crystal	system	functional	heat of solution with respect to the pure elemental solute [eV]
body-centered tetragonal In	dilute solid solution of hafnium	ML-r²SCAN	0.1